a-La0.55Ti0.18Hf0.15Al0.12Ox was studied in ML-r2SCAN+rVV10 (remark: a learned potential made the glass), where its Young's modulus (Y) equals 97 GPa.